compound & space group & case & method & remark & result \\
\hline
amorphous Al–B–N–H (44 at.% Al, 10 at.% B, 17 at.% N and 29 at.% H, density 2.254 g/cm³) & - & - & ML-r²SCAN+rVV10 & a learned potential made the glass & Young's modulus 146 GPa \\
monoclinic ZnBe$_5$Mg$_2$Te$_2$S$_6$ & P2$_1$, #4 & (100)-oriented surface, from the bulk band edges & ML-HSE06 & - & VBM depth below vacuum 6.46 eV \\
monolayer ZrS2 on Cu(100) & - & - & ML-r²SCAN+rVV10 with HSE06 band edges & this method failed a lab check & n-type barrier height 0.37 eV \\
trigonal W$_2$SSe$_3$ & P3m1, #156 & - & ML-r²SCAN and r²SCAN+rVV10 & - & low-frequency dielectric constant 11.7 \\
Ge0.875Sn0.125/Si0.9375Ge0.0625 on Si0.75Ge0.25(001) & - & - & ML-HSE06+SOC & this method failed a lab check & ΔE$_c$ (Si$_{0.9375}$Ge$_{0.0625}$ relative to Ge$_{0.875}$Sn$_{0.125}$) -0.37 eV \\
trigonal NbTi$_2$FrAtO$_{10}$ & P312, #149 & - & ML-r²SCAN+U & - & electron band mass 1.80 m_e \\
rhombohedral FeCu$_5$S$_4$ & R3m, #160 & - & ML-HSE06 & - & clamped-ion dielectric permittivity ε(∞) 9.8 \\
trigonal Bi$_2$BeO$_6$ & P$\bar{3}$1m, #162 & - & ML-HSE06 with spin-orbit coupling where it matters, over all directions & - & electron band mass 0.237 m_e \\
BaTi2O5 & Pnma & F on O's site & ML-r²SCAN with HSE06 band edges & further charges may be stable & (+1/0) charge transition level above the VBM 3.88 eV \\
NbY3O7 & C2/m & - & ML-r2SCAN & - & r2SCAN electronic dielectric constant 4.44 \\
P6222 NbSi2(0001) on Cmce Ga(100) & - & - & ML-r²SCAN+rVV10 & this method failed a lab check & interface separation energy 2.31 J m-2 \\
N solute in Mo at 650 K & - & - & ML-r2SCAN & - & free energy of grain boundary segregation -2.13 eV \\
orthorhombic Ni$_3$As$_2$O$_8$ & - & - & ML-HSE06 & - & clamped-ion dielectric permittivity ε(∞) 3.76 \\
amorphous indium tungsten zinc oxide (W/(In+W+Zn) = 0.16, Zn/(In+W+Zn) = 0.05) & - & - & ML-r²SCAN+rVV10 & a learned potential made the glass & density 6.94 g cm⁻³ \\
amorphous SiAlHfO$_x$ (Si:Al:Hf = 68:23:9) & - & - & ML-r²SCAN with HSE06's shift & a learned potential made the glass; this method failed a lab check & predicted optical gap E$_{opt}$ from Tauc extrapolation 6.40 eV \\
W$_5$Si$_3$(101)/AlGa$_3$N$_4$(010) [wurtzite (11-20)] & - & - & ML-r²SCAN+rVV10 with HSE06 band edges & this method failed a lab check & n-type barrier height 1.30 eV \\
tetragonal ZrSr$_2$O$_4$ & I4/mmm, #139 & - & ML-HSE06, on the structure from r²SCAN+rVV10 & - & optical dielectric constant ε$_∞$ calculated with HSE06 3.69 \\
MoO$_3$(100)/cubic CdS(110) heterointerface & - & - & ML-r²SCAN+rVV10 with HSE06 band edges & - & ΔE$_v$ (MoO$_3$ relative to CdS) -2.42 eV \\
tetragonal NbVK$_2$O$_6$ & I4$_1$/a, #88 & - & ML-r2SCAN & - & ΔH$_f$ -2.64 eV atom⁻¹ \\
rhombohedral Sr$_3$As$_2$O$_8$ & R$\bar{3}$m, #166 & (0001)-oriented surface & ML-r2SCAN & - & VBM depth below vacuum 4.85 eV \\
Pm-3n Mo3Ga(100) on P63/mmc Zr(10-11) & - & - & ML-r²SCAN+rVV10 & this method failed a lab check & interface separation energy 4.40 J m-2 \\
tetragonal VReSn$_2$O$_6$ & I$\bar{4}$2d, #122 & - & ML-r²SCAN+U and HSE06 & - & low-frequency dielectric constant 32.4 \\
NaF(100) covered by Ba$_4$Sb$_2$O(001) & - & - & ML-r²SCAN+rVV10 & this method failed a lab check & interface separation energy 0.36 J m-2 \\
orthorhombic CoNiTe$_2$ & Ibam, #72 & (211)-oriented surface & ML-r²SCAN+rVV10 & - & vacuum work function 4.82 eV \\